Cd$_2$ZnSe$_2$Te (Cmc2$_1$) by ML-r²SCAN+rVV10 => isotope-pure κ$_{ph}$ at T = 300 K, averaged over directions (BTE, r2SCAN) 3.6 W/m-K
MoAs2S2 (I-4), temperature: 300 by ML-r²SCAN+rVV10 => isotope-pure κ$_{ph}$ at T = 300 K, averaged over directions (BTE, r2SCAN) 17.0 W/m-K